Compound, Space group, Method, Formation energy [eV per atom]
Ir1 Ni4 Zr3, #51, ML-DFT (r2SCAN), -0.50
AlPO₄·2H₂O, #15, ML-r2SCAN+rVV10, -2.02
W9S23F8, P1, ML-r2SCAN+U+rVV10, -1.05
In2 N9 Sc7, #148, ML-hybrid DFT (HSE06), -1.50
Y6HfS8, P-1, ML-DFT (r2SCAN), -2.23
Mg4 N4 Si1, #186, ML-DFT (r2SCAN), -0.99
V3SCl3, R-3, ML-r2SCAN+rVV10, -1.39
Fe2 Ga2 Ir1 O9 Sr1, #33, ML-r2SCAN+U, -1.91
Ca1 Cd1 P2 Ra1, #2, ML-r2SCAN+rVV10, -1.06
Ba24 Mo1 O64 Ta15, #160, ML-DFT (r2SCAN), -3.26
Rh2 V1 Zn1, #225, ML-DFT (r2SCAN), -0.50
Cu2Mo, I4/mmm, ML-DFT-PBEsol, 0.13
Ir1 La1 Se1, #109, ML-DFT (r2SCAN), -1.28
Ac1 As1 Ni1 O6 Sr1, #62, ML-DFT (r2SCAN), -2.45
Sc2PtSe, Cmcm, ML-DFT (r2SCAN), -1.52
C1 Mo4 Ta1, #123, ML-DFT (r2SCAN), -0.13